Q: What does ML-DFT-r2SCAN give for scandium tantalum tungsten carbide (ScTaW2C3) in Cm?
A: The minimum principal-axis bare plasma energy ħω_p,min is 3.34 eV.

Task: estimate the ML-DFT-r2SCAN result for the Y-La-Au compound Y5La4Au in P4/mmm.
Answer: minimum principal-axis bare plasma energy ħω_p,min 1.48 eV

Q: What does ML-DFT-r2SCAN give for BaCoCu6GaGe in P-6m2?
A: The minimum principal-axis bare plasma energy ħω_p,min is 2.63 eV.

Task: estimate the ML-DFT-r2SCAN result for C2Hf12N12Sc in Immm.
Answer: minimum principal-axis bare plasma energy ħω_p,min 5.73 eV